Neural-network predictions for real and hypothetical materials

[ML-r²SCAN+rVV10 with HSE06 band edges] orthorhombic SrCaSn(001)/tetragonal HfO₂(100) heterojunction, lattice match 3: ΔE_v (SrCaSn relative to HfO₂) = 4.79 eV
[ML-r²SCAN+rVV10 with HSE06 band edges] antifluorite Li₂O(111)/cubic CdTe(100) heterojunction: ΔE_v (Li₂O relative to CdTe) = -1.16 eV